Estimates for ideal, clean interfaces

When Cd(0001) deposited on SrMoO$_{3}$(110) is calculated with ML-r2SCAN+rVV10 (remark: this method has passed no lab check, and failed one on pairs that react), the interfacial work of separation is 0.79 J/m^2.